* CaMnV(PS4)2F2 in P1: ML-r²SCAN+U CBM effective mass 7.6 m₀
* Hf5Sn3/O-terminated diamond(111) contact: ML-r²SCAN with HSE06 band edges (remark: this method failed a lab check) Schottky barrier Φn 3.24 eV
* tetragonal SnO(001) contacted by monoclinic NbSb2(001): ML-r²SCAN+rVV10 with HSE06 band edges (remark: this method failed a lab check) Schottky barrier Φn -0.13 eV
* tetragonal AgCuZnSnTe4 in I-4, substitutional Y on the Cu site (Y_Cu): ML-r²SCAN+rVV10 with HSE06 band edges (remark: further charges may be stable) ε(+/0) − Ev 0.39 eV
* triclinic TlP4H5C7SO11 in P-1: ML-r²SCAN+rVV10 effective hole mass 6.8 m₀
* Cs2Li2HfPo4 in C222: ML-r²SCAN+rVV10 G-modulus 8.1 GPa
* (111)-oriented tetragonal Ca3(PO4)2 surface in P-4: ML-r2SCAN meta-GGA ionization potential 6.05 eV
* (SF3)(BF4) in F23: ML-optB86b-vdW predicted bandgap energy 5.54 eV